A machine-learned model estimated all of the following values to approximate the stated functional; they are not calculations or measurements. Some random noise has been added.

For a defect pair in Ge (Fd-3m) with an interstitial Ti atom next to the Zn interstitial (remark: all defects neutral), the defect-defect binding energy expected from estimated HSE06 is about 1.02 eV.
Going by estimated HSE06, the binding energy (neutral pair relative to its separate neutral parts, positive if bound) for Ge (Fd-3m) with a single B interstitial sitting right next to a single Ta atom replacing Ge should be 1.9 eV.
At the estimated r2SCAN level, the interfacial segregation energy (energy at the preferred interface site, taking the semiconductor interior as zero) for S substituting for Ge in the interfacial region of Rh/Ge(110) (remark: an idealized interface) is -2.9 eV.
The binding energy (energy released when two neutral defects form a neutral pair) obtained with estimated HSE06 for CaF2 (Fm-3m) with C at an interstitial site sitting right next to the H-on-F substitution is about 2.6 eV.
The short answer is that the estimated HSE06 binding energy (drop in energy from two distant neutral defects to one neutral pair) for a single In atom replacing Ti and the C-on-Ti substitution on neighbouring sites in TiO2 (I41/amd) is about 0.74 eV.
The predicted association energy (energy released on pairing, with all species neutral) for the Ru_Ga substitutional defect and an interstitial Sc atom side by side in GaN, using estimated HSE06, is 1.7 eV.
If you need the relaxed work of separation for a film of Rh(001) on Ga2O3(100) (β-gallia structure) with an amount of S equivalent to 0.56 ML at the interface (remark: not checked against measurements), estimated r2SCAN gives 0.2 J/m².
Density functional theory with estimated HSE06 puts the neutral-state binding energy for Ge occupying one Si site and one Zr atom in an interstitial position in adjacent positions in the silicon lattice at about 0.2 eV.
The predicted pair binding strength (energy by which the neutral pair lies below its separate neutral constituents) for one Cl atom in place of a host S atom next to Mn at a site normally held by Zn in zinc-blende ZnS, using estimated HSE06, is 0.74 eV.
Entry for substitutional Li on the Si site directly beside the Ti_i defect in silicon: estimated HSE06 neutral binding energy (referenced to the two isolated neutral defects, positive if pairing is favoured) = about 3.0 eV.
Going by estimated HSE06, the binding energy (drop in energy from two distant neutral defects to one neutral pair) for the first-neighbour pair formed by Cl substituting for O and substitutional Se on the O site in bixbyite Sc2O3 should be 0.23 eV.
We consider the Mo interstitial at the interface of Au3Zn on Si(111) (remark: an idealized interface), for which the estimated r2SCAN energy of segregation (dopant at the optimal interface site minus dopant in the semiconductor) is -1.4 eV.
